ML-r²SCAN predicts that amorphous silicon zinc oxide (Si0.79Zn0.21O1.79) (remark: a learned potential made the glass) has a static relative permittivity of 4.94.

ML-r²SCAN gives amorphous Ti67Ge28La5 oxide (remark: a learned potential made the glass) a static relative permittivity of 19.8.

ML-r²SCAN gives a-Y-N-H (35 at.% N and 29 at.% H, balance Y, ρ = 2.274 g/cm³) (remark: a learned potential made the glass) a static relative permittivity of 16.4.

ML-r²SCAN predicts that amorphous Si71Zr16Al13 oxynitride with 50% N (remark: a learned potential made the glass) has a static relative permittivity of 9.3.

ML-r²SCAN gives amorphous Si58Na25Mg17 oxide (remark: a learned potential made the glass) a static relative permittivity of 5.87.

ML-r²SCAN predicts that amorphous As56Zn24S20 (remark: a learned potential made the glass) has a static relative permittivity of 14.9.

ML-r²SCAN predicts that a-Al-Bi-O (cation ratio Al:Bi = 66:34) (remark: a learned potential made the glass) has a static relative permittivity of 14.2.

ML-r²SCAN predicts that amorphous niobium hafnium oxide (Hf/(Nb+Hf) = 0.38) (remark: a learned potential made the glass) has a static relative permittivity of 20.4.

ML-r²SCAN predicts that a-Se-As-S (28 at.% As and 18 at.% S, balance Se) (remark: a learned potential made the glass) has a static relative permittivity of 9.5.

ML-r²SCAN gives amorphous tantalum germanium hafnium oxide (Ge/(Ta+Ge+Hf) = 0.28, Hf/(Ta+Ge+Hf) = 0.17) (remark: a learned potential made the glass) a static relative permittivity of 13.9.

ML-r²SCAN predicts that amorphous aluminum germanium lanthanum oxide (Ge/(Al+Ge+La) = 0.24, La/(Al+Ge+La) = 0.11) (remark: a learned potential made the glass) has a static relative permittivity of 10.5.

ML-r²SCAN gives a-B:H (40 at.% H, ρ = 2.074 g/cm³) (remark: a learned potential made the glass) a static relative permittivity of 9.9.

ML-r²SCAN predicts that amorphous titanium aluminum zirconium oxide (Al/(Ti+Al+Zr) = 0.34, Zr/(Ti+Al+Zr) = 0.25) (remark: a learned potential made the glass) has a static relative permittivity of 19.8.

ML-r²SCAN predicts that amorphous zinc gallium tin indium oxide (Ga/(Zn+Ga+Sn+In) = 0.26, Sn/(Zn+Ga+Sn+In) = 0.06, In/(Zn+Ga+Sn+In) = 0.05) (remark: a learned potential made the glass) has a static relative permittivity of 12.8.

ML-r²SCAN predicts that a-SiMgYAlON (26.3 at.% Si, 7.2 at.% Mg, 4.7 at.% Y, 4.2 at.% Al, 26.5 at.% O and 31.1 at.% N) (remark: a learned potential made the glass) has a static relative permittivity of 9.7.

ML-r²SCAN predicts that a-N-H-Sr-Si (29 at.% H, 16 at.% Sr and 16 at.% Si, balance N, ρ = 1.950 g/cm³) (remark: a learned potential made the glass) has a static relative permittivity of 8.6.

ML-r²SCAN gives a-LaMgON (36 at.% La, 8.4 at.% Mg, 41.7 at.% O and 13.9 at.% N) (remark: a learned potential made the glass) a static relative permittivity of 26.6.

ML-r²SCAN predicts that amorphous tantalum hafnium niobium tellurium oxide (Hf/(Ta+Hf+Nb+Te) = 0.25, Nb/(Ta+Hf+Nb+Te) = 0.19, Te/(Ta+Hf+Nb+Te) = 0.17) (remark: a learned potential made the glass) has a static relative permittivity of 18.7.

ML-r²SCAN predicts that a-SiAlLaON (24.8 at.% Si, 9.7 at.% Al, 7.6 at.% La, 23.2 at.% O and 34.8 at.% N) (remark: a learned potential made the glass) has a static relative permittivity of 12.0.

ML-r²SCAN predicts that amorphous Si62P24Ti14 oxide (remark: a learned potential made the glass) has a static relative permittivity of 5.03.

ML-r²SCAN predicts that amorphous Ga49Al26W25 oxide (remark: a learned potential made the glass) has a static relative permittivity of 9.3.

ML-r²SCAN gives a-Se-Ti-Sb-Ge (12 at.% Ti, 9 at.% Sb and 6 at.% Ge, balance Se) (remark: a learned potential made the glass) a static relative permittivity of 14.5.

ML-r²SCAN predicts that a-Zr-Ti-Hf-O (cation ratio Zr:Ti:Hf = 67:24:9) (remark: a learned potential made the glass) has a static relative permittivity of 24.6.

ML-r²SCAN gives a-Nb-H-N (36 at.% H and 21 at.% N, balance Nb, ρ = 2.516 g/cm³) (remark: a learned potential made the glass) a static relative permittivity of 16.2.

ML-r²SCAN predicts that amorphous titanium niobium tantalum oxide (Nb/(Ti+Nb+Ta) = 0.26, Ta/(Ti+Nb+Ta) = 0.06) (remark: a learned potential made the glass) has a static relative permittivity of 29.2.

ML-r²SCAN predicts that a-SiMgON (38 at.% Si, 2 at.% Mg, 24 at.% O and 36 at.% N) (remark: a learned potential made the glass) has a static relative permittivity of 7.07.

ML-r²SCAN gives amorphous hafnium lanthanum silicon oxide (La/(Hf+La+Si) = 0.31, Si/(Hf+La+Si) = 0.18) (remark: a learned potential made the glass) a static relative permittivity of 17.7.

ML-r²SCAN predicts that a-Se-Ge-As (17 at.% Ge and 5 at.% As, balance Se) (remark: a learned potential made the glass) has a static relative permittivity of 8.1.

ML-r²SCAN gives amorphous Nb57Zr36Cu7 oxide (remark: a learned potential made the glass) a static relative permittivity of 23.2.

ML-r²SCAN predicts that amorphous lanthanum tantalum niobium oxide (Ta/(La+Ta+Nb) = 0.24, Nb/(La+Ta+Nb) = 0.19) (remark: a learned potential made the glass) has a static relative permittivity of 22.5.

ML-r²SCAN gives amorphous Hf52Te37Zr11 oxynitride with 28% N (remark: a learned potential made the glass) a static relative permittivity of 21.5.

ML-r²SCAN gives a-IGTO (Ga:In:Sn = 45:27:28) (remark: a learned potential made the glass) a static relative permittivity of 13.9.